Properties predicted by machine learning for possibly hypothetical materials (not calculations):

[ML-r2SCAN+U] Zn2AsMn2O8 [Pc]: elastic modulus (E) = 150 GPa
[ML-r2SCAN+rVV10] SrCaAgTe3 [Cmcm]: elastic modulus (E) = 24.0 GPa